Estimates for ideal, clean interfaces

Ni(111) on NaTaO3(010) (orthorhombic perovskite structure)
functional: ML-r²SCAN+rVV10
remark: this method failed a lab check: a work of adhesion's change between two substrates
work of separation: 0.8 J m-2

CaF2 (110) [Fm-3m] with a Hf3Ge (110) [P42/n] overlayer
functional: ML-r²SCAN+rVV10
remark: this method failed a lab check: work of separation
work of separation: 1.3 J m-2